Estimates, from a fitted model

-- ML-estimated elastic constant C44 of Zr₀.₉₅Nb₀.₀₅C₀.₉₄ is 161 GPa